Estimates from a network trained on simulations for possibly hypothetical materials (not calculations):

## EuSm2Pd3Ir3 (001) surface in #12
ML-r2SCAN meta-GGA results
surface energy: 1.5 J/m2

## amorphous Zr48Si35La17 oxide
ML-r2SCAN with HSE06's shift results
remark: a learned potential made the glass; this method failed a lab check
estimated Tauc gap: 5.5 eV

## Ca4NbVN6 in P21, Th on Nb's site, in the growth that favours it most
ML-r2SCAN with HSE06 band edges results
remark: further charges may be stable
formation energy with Fermi level in mid gap: 1.2 eV

## CuScTi11O24 in #2
ML-r2SCAN+U+rVV10 results
hole mass: 15 m_e

## a-Si12.3B10Ta6.6Nb4.3O66.8
ML-r2SCAN+rVV10 results
remark: a learned potential made the glass
Young's modulus: 56 GPa

## KLiCrO4 in #33
an ML model of an optimally tuned hybrid with spin-orbit coupling results
estimated band gap: 6.2 eV

## Na2Li6Bi2PtO10 in #150
ML-r2SCAN meta-GGA results
energy of formation: -1.6 eV/atom

## Bi3B5Se12 in #62
ML-r2SCAN+rVV10 results
mean electron mass: 0.9 m_e

## a-P23.8Al6.7O69.5
ML-r2SCAN meta-GGA results
remark: a learned potential made the glass
static dielectric constant: 4.5

## NaSbO3/Sr0.5Pb0.5Hf0.75Ti0.25O3, pseudomorphic on Ba0.5Sr0.5TiO3(001)
an ML model of a dielectric-dependent hybrid+SOC results
remark: this method failed a lab check
electron barrier from the first layer into the second: 2.2 eV

## La3Ni4 in Cmcm, (001) surface
ML-r2SCAN+rVV10 results
surface energy: 1.1 J/m2

## LaScO3/PbTiO3, pseudomorphic on La0.5Y0.5Al0.5Lu0.5O3(001)
an ML model of a dielectric-dependent hybrid+SOC results
remark: this method failed a lab check
hole barrier from the first layer into the second: -1.1 eV